Estimates from a network trained on simulations for possibly hypothetical materials (not simulated directly).

Mg$_2$Sn$_2$AsSb$_3$ (C2), T = 300 K by ML-r2SCAN+rVV10 → κ$_{lat}$ without phonon-isotope scattering 7 W/m·K
ErAgTe$_2$ (P$\bar{4}$2$_1$m), T = 300 K by ML-r2SCAN+rVV10 → κ$_{lat}$ without phonon-isotope scattering 1.2 W/m·K
K$_2$BaNa$_2$As$_2$O$_7$ (P2$_1$/m), temperature: 300 by ML-r²SCAN → κ$_L$ (avg., isotopically pure, 300 K, r2SCAN-BTE) 0.8 W/m·K
AgGaTe$_2$ (I$\bar{4}$2d) by ML-r2SCAN+rVV10 → κ$_L$ (avg., isotopically pure, 300 K, r2SCAN-BTE) 1.6 W/m·K
chalcopyrite-type CuFeSe$_2$, T = 300 K by ML-r²SCAN → κ$_{lat}$ without phonon-isotope scattering 8 W/m·K
TiV$_8$W$_3$O$_{27}$ (I$\bar{4}$3d), T = 300 K by ML-r2SCAN+U → κ$_{lat}$ without phonon-isotope scattering 2.3 W/m·K
CsTbHgSe$_3$ (P312), T = 300 K by ML-r2SCAN+rVV10 → κ$_{lat}$ without phonon-isotope scattering 0.8 W/m·K
BeWO$_4$ (Imma), T = 300 K by ML-r2SCAN+U → κ$_{lat}$ without phonon-isotope scattering 14 W/m·K
MgZnSn$_2$As$_4$ (I$\bar{4}$), T = 300 K by ML-r2SCAN+rVV10 → κ$_{lat}$ without phonon-isotope scattering 13 W/m·K
Sr$_3$GeN$_3$ (R$\bar{3}$) by ML-r²SCAN → κ$_L$ (avg., isotopically pure, 300 K, r2SCAN-BTE) 5 W/m·K
Gd$_5$AlTeO$_{12}$ (C2), temperature: 300 by ML-r²SCAN → κ$_L$ (avg., isotopically pure, 300 K, r2SCAN-BTE) 6 W/m·K
Na$_2$MnZnH$_2$Cl$_6$ (Pnma), T = 300 K by ML-r2SCAN+U → κ$_{lat}$ without phonon-isotope scattering 0.7 W/m·K
Sr$_3$Mg$_2$Cu$_2$Sb$_4$ (P2$_1$/c), T = 300 K by ML-r2SCAN+rVV10 → κ$_{lat}$ without phonon-isotope scattering 2.2 W/m·K
α-Be$_3$N$_2$, T = 300 K by ML-r²SCAN → κ$_{lat}$ without phonon-isotope scattering 44 W/m·K
RbNa$_2$PS$_4$ (P$\bar{4}$2$_1$c), T = 300 K by ML-r2SCAN+rVV10 → κ$_{lat}$ without phonon-isotope scattering 0.7 W/m·K
Ba$_2$NiB$_6$O$_{12}$ (R$\bar{3}$), T = 300 K by ML-r²SCAN → κ$_{lat}$ without phonon-isotope scattering 3 W/m·K